Output of a DFT surrogate for possibly hypothetical materials (not simulated directly):

According to ML-r2SCAN+U, NaMnF4 in P21/c (remark: without LO-TO splitting) has an ω_max(Γ) of 623 cm-1. According to ML-r2SCAN+rVV10, Ga2SbAsSe2 in P-3 (remark: without LO-TO splitting) has an ω_max(Γ) of 294 cm-1. According to ML-r2SCAN meta-GGA, K1 N3 O7 Sr1 Tl2 in Pm, #6 (remark: without LO-TO splitting) has an ω_max(Γ) of 1337 cm-1. At the ML-HSE06 hybrid DFT level, O2 Rb1 Sc1 in P63/mmc, #194 (remark: without LO-TO splitting) shows an ω_max(Γ) of 579 cm-1. According to ML-HSE06 hybrid DFT, As3 Se6 Y7 in P-31m, #162 (remark: without LO-TO splitting) has an ω_max(Γ) of 246 cm-1. At the ML-r2SCAN meta-GGA level, As1 Bi2 O8 Sb1 in P1, #1 (remark: without LO-TO splitting) shows an ω_max(Γ) of 758 cm-1. At the ML-r2SCAN+U level, C2 Ca1 Mn1 O6 in Pc, #7 (remark: without LO-TO splitting) shows an ω_max(Γ) of 1479 cm-1. According to ML-r2SCAN meta-GGA, BaHgZnS3 in Pmn21 (remark: without LO-TO splitting) has an ω_max(Γ) of 334 cm-1. At the ML-r2SCAN meta-GGA level, ordered Hf0.75Ti0.25O2 in I-42m, #121 (remark: without LO-TO splitting) shows an ω_max(Γ) of 758 cm-1. According to ML-r2SCAN meta-GGA, Ba3 C1 Cu1 O8 Sn2 in Cc, #9 (remark: without LO-TO splitting) has an ω_max(Γ) of 1363 cm-1. According to ML-r2SCAN+rVV10, As2 Ba1 Ca1 Zn1 in Cmc21, #36 (remark: without LO-TO splitting) has an ω_max(Γ) of 248 cm-1. At the ML-PBEsol+U level, SrCu3O4 in Fm-3m (remark: without LO-TO splitting) shows an ω_max(Γ) of 570 cm-1.